# Predictions of a model fitted to DFT for materials that may not exist

Within ML-r2SCAN meta-GGA, Ca2RhH6 (space group Fm-3m) is found to have a L* (CIELAB colour) of 39. Sc2VPtN (space group P4/mmm) was studied in ML-r2SCAN meta-GGA, where its L* (CIELAB colour) equals 75. Within ML-r2SCAN meta-GGA, BaSb2Pd8Se6 (space group P3) is found to have a L* (CIELAB colour) of 74. Within ML-r2SCAN meta-GGA, CeRu3B2 (space group P6/mmm, No. 191) is found to have a L* (CIELAB colour) of 77. Within ML-r2SCAN meta-GGA, La6Mn4Al4V9 (space group P-3, No. 147) is found to have a L* (CIELAB colour) of 79. Cu2Au7Al2 (space group C2/m, No. 12) was studied in ML-r2SCAN meta-GGA, where its L* (CIELAB colour) equals 86. Within ML-r2SCAN meta-GGA, ZrRh4Si2 (space group Pnma, No. 62) is found to have a L* (CIELAB colour) of 79. Within ML-r2SCAN meta-GGA, Ag2IrGa (space group P4/mmm) is found to have a L* (CIELAB colour) of 77. Within ML-r2SCAN meta-GGA, Sr2Ca3Ga4 (space group P21/c, No. 14) is found to have a L* (CIELAB colour) of 80. Au6Mg2Ge (space group C2/m, No. 12) was studied in ML-r2SCAN meta-GGA, where its L* (CIELAB colour) equals 88. Within ML-r2SCAN meta-GGA, Sn3RhIn3Ge2 (space group P-62m, No. 189) is found to have a L* (CIELAB colour) of 88. Within ML-r2SCAN meta-GGA, Zr10PtSi6 (space group C2221) is found to have a L* (CIELAB colour) of 75.